Machine-learning estimates, not calculations

Task: estimate the ML-predicted r²SCAN+rVV10 result for the Y₂C(0001)/LaPb₃(111) interface.
Answer: ideal work of separation (W_sep) 2.08 J m⁻²

Task: estimate the ML-predicted r²SCAN+rVV10 result for the Cu₂SnTe₃(101)/PdTe(0001) interface.
Answer: ideal work of separation (W_sep) 1.48 J m⁻²

Q: What does ML-predicted r²SCAN+rVV10 give for the FeCo(110)/SrMg₂Bi₂(0001) interface (remark: this method failed a lab check: work of separation)?
A: The ideal work of separation (W_sep) is 1.82 J m⁻².

Task: estimate the ML-predicted r²SCAN+rVV10 result for P-6m2 WN(10-12) on Immm Sr2PdO3(001) (remark: this method failed a lab check: work of separation).
Answer: ideal work of separation (W_sep) 2.18 J m⁻²

Q: What does ML-predicted r²SCAN+rVV10 give for the LiTl(110)/PrPt₂(110) interface?
A: The ideal work of separation (W_sep) is 2.14 J m⁻².

Task: estimate the ML-predicted r²SCAN+rVV10 result for the In(101)/RbDyO₂(101̄1) interface (remark: this method failed a lab check: work of separation).
Answer: ideal work of separation (W_sep) 0.46 J m⁻²

Task: estimate the ML-predicted r²SCAN+rVV10 result for the V₂AlC(0001)/PtSe₂(0001) interface.
Answer: ideal work of separation (W_sep) 2.46 J m⁻²

Q: What does ML-predicted r²SCAN+rVV10 give for Ni(111) on BeAl2O4(100) (olivine structure) (remark: this method failed a lab check: a work of adhesion's change between two substrates)?
A: The separation work is 1.8 J m⁻².

Q: What does ML-predicted r²SCAN+rVV10 give for the TiB₂(101̄2)/InTaO₄(111̄) interface (remark: this method failed a lab check: work of separation)?
A: The ideal work of separation (W_sep) is 2.24 J m⁻².

Task: estimate the ML-predicted r²SCAN+rVV10 result for the Ba₂MgWO₆(100)/AgLaOS(102) interface.
Answer: ideal work of separation (W_sep) 1.38 J m⁻²

Task: estimate the ML-predicted r²SCAN+rVV10 result for the ZnGa₂O₄(111)/LiNbO₂(0001) interface.
Answer: ideal work of separation (W_sep) 2.91 J m⁻²

Task: estimate the ML-predicted r²SCAN+rVV10 result for the Cu(100)/ScNbO₄(110) interface (remark: this method failed a lab check: work of separation).
Answer: ideal work of separation (W_sep) 0.89 J m⁻²

Task: estimate the ML-predicted r²SCAN+rVV10 result for NiAl(110) on ZrN(110) (rock salt structure) (remark: this method has passed no lab check, and failed one on pairs that react).
Answer: separation work 2.88 J m⁻²

Q: What does ML-predicted r²SCAN+rVV10 give for Pd(111) on NaCl(110) (rock salt structure) (remark: this method failed a lab check: a work of adhesion's change between two substrates)?
A: The separation work is 0.73 J m⁻².

Task: estimate the ML-predicted r²SCAN+rVV10 result for the Mo₃B₂(201)/Bi₂O₂Te(103) interface (remark: this method failed a lab check: work of separation).
Answer: ideal work of separation (W_sep) 1.96 J m⁻²

Task: estimate the ML-predicted r²SCAN+rVV10 result for the Bi(011̄2)/RuSi(100) interface (remark: this method failed a lab check: work of separation).
Answer: ideal work of separation (W_sep) 1.93 J m⁻²